Machine-learning estimates for possibly hypothetical materials:

Compound	Symmetry	Theory	Electron m* (∥ c) [m₀]
LiRbI2	I-42d	ML-r²SCAN	0.3
CrSnGeO6	P42nm	ML-r2SCAN+U	13
KMg2BO3Cl2	R32	ML-r²SCAN	0.5
Cd3Sr9Ge4Se16	I-42d	ML-r2SCAN+rVV10	0.7
CdBaS2	P21/c	ML-r²SCAN	0.3
RbAgMoCl6	P312	ML-r2SCAN+U+rVV10	6
NbCa2N3	Cmc21	ML-r²SCAN	0.9
Ca5Np2ZnAu12O18	R-3	ML-r²SCAN	4
PdCu3Ca4Ba4Cl24	R32	ML-r²SCAN	10
InSbTe	Pnma	ML-r2SCAN+rVV10	0.3
Sr5Na6Sb4Te14	P-1	ML-r2SCAN+rVV10	1.1
LaCd3As3	Ama2	ML-r²SCAN	0.3
K3TiF7	P4/mbm	ML-r²SCAN	30
ordered Hg0.2Zn0.8Se	R3m	ML-r2SCAN+rVV10	0.12
vanadyl phosphate (VO(PO4))	Pnma	ML-r²SCAN	11
ordered Bi2S1.5Se1.5	Cmmm	ML-r2SCAN+rVV10	0.5